Typical ML-estimated high-frequency permittivity of CaSe₀.₂S₀.₈: 4.22

Typical ML-estimated C12 of In₀.₈₄Sn₀.₁₆: 39 gigapascals

Typical ML-estimated Debye temperature of NbGeRu: 342 K

Typical ML-estimated lattice part of the thermal conductivity of TiNd: 5.8 W/(m K)

Typical ML-estimated room-temperature resistivity of Fe₃YbB₂: 29 μΩ cm

Typical ML-estimated bulk modulus of Ni₆Zr₅: 140 GPa

Typical ML-estimated E_g of NaErP₂Te₆: 0.85 eV

Typical ML-estimated E_g of H₁₃O₃PTb₅: 2.78 eV